Estimated by a model fitted to DFT

monoclinic HfO2, La_Hf-Li_Hf complex by surrogate HSE06 -> binding energy when E_F lies at the conduction band's bottom -0.22 eV
monoclinic ZrO2 [P21/c], C on O's site next to W on Zr's site by ML-HSE06 -> pair binding energy for a Fermi level at the host's own trapped hole's level -1.92 eV